Approximate values from a learned model for materials that may not exist (not simulated directly):

* C4H14VCl4N2 (space group P21/c, monoclinic), (001)-oriented surface: ML-r2SCAN+rVV10 surface energy γ 0.2 J m⁻²
* amorphous SiO2/HfO2 with a mixed-oxide dipole layer (75% Ac, 25% In): ML-r2SCAN (remark: a learned potential made the glass; this method failed a lab check; the HfO2 is largely crystalline) gate threshold voltage shift -0.55 V
* Fm-3m Al(110) on Fm-3m TaC(100), fit 2: ML-r2SCAN+rVV10 (remark: this method failed a lab check) ideal work of separation (W_sep) 1.7 J m⁻²
* amorphous Ba-Nb-O (cation ratio Ba:Nb = 50:50): ML-r2SCAN+rVV10 (remark: a learned potential made the glass) Young's modulus of elasticity 47 GPa